Surrogate-model predictions

{"formula": "orthorhombic platinum silicide (100) on hexagonal rhenium(101̄1)", "xc": "ML-predicted r2SCAN+rVV10", "work of separation [J/m²]": 4.14}
{"formula": "tetragonal Ti₅Se₄(110) on orthorhombic SrGa₂Te₄(010)", "xc": "ML-predicted r2SCAN+rVV10", "remark": "this method failed a lab check: work of separation", "work of separation [J/m²]": 0.5}
{"formula": "I4/mcm TiSb2(101) on Pmmn Cu3Al(100)", "xc": "ML-predicted r2SCAN+rVV10", "work of separation [J/m²]": 1.98}
{"formula": "tetragonal titanium diantimonide (101) on orthorhombic palladium monogermanide (101)", "xc": "ML-predicted r2SCAN+rVV10", "work of separation [J/m²]": 1.72}
{"formula": "cubic Cu₃Au(110) on tetragonal Rb₂CaH₄(001)", "xc": "ML-predicted r2SCAN+rVV10", "remark": "this method failed a lab check: work of separation", "work of separation [J/m²]": 0.88}
{"formula": "zirconium(0001) on titanium nitride (110) (rock salt type)", "xc": "ML-predicted r2SCAN+rVV10", "remark": "this method has passed no lab check, and failed one on pairs that react", "work of separation [J/m²]": 4.22}
{"formula": "rhombohedral Mo₃Te₄(101̄1) on hexagonal osmium(101̄1)", "xc": "ML-predicted r2SCAN+rVV10", "work of separation [J/m²]": 2.23}
{"formula": "orthorhombic cobalt monoboride (001) on cubic silver(111)", "xc": "ML-predicted r2SCAN+rVV10", "work of separation [J/m²]": 2.55}
{"formula": "cubic platinum(100) on silicon carbide (110) (F4̄3m)", "xc": "ML-predicted r2SCAN+rVV10", "remark": "this method failed a lab check: work of separation", "work of separation [J/m²]": 4.13}
{"formula": "tetragonal TaMoN(001) on cubic YZn(100)", "xc": "ML-predicted r2SCAN+rVV10", "work of separation [J/m²]": 2.72}
{"formula": "cubic titanium carbide (100) on tetragonal lead titanate (100)", "xc": "ML-predicted r2SCAN+rVV10", "remark": "this method failed a lab check: work of separation", "work of separation [J/m²]": 1.45}
{"formula": "tantalum nitride (112̄0) (P6̄m2) on orthorhombic ZrPtGe(001)", "xc": "ML-predicted r2SCAN+rVV10", "work of separation [J/m²]": 3.23}
{"formula": "P-31m CdAs2O6(10-10) on F-43m InSb(110)", "xc": "ML-predicted r2SCAN+rVV10", "work of separation [J/m²]": 0.85}
{"formula": "cubic iridium(100) on orthorhombic FeAl₃Si₂(001)", "xc": "ML-predicted r2SCAN+rVV10", "work of separation [J/m²]": 5.58}
{"formula": "Pm-3m NiAl(111) on R-3 Ba2BiSbO6(0001)", "xc": "ML-predicted r2SCAN+rVV10", "remark": "this method failed a lab check: work of separation", "work of separation [J/m²]": 1.16}
{"formula": "tetragonal titanium diantimonide (101) on orthorhombic tantalum monoboride (010)", "xc": "ML-predicted r2SCAN+rVV10", "work of separation [J/m²]": 3.59}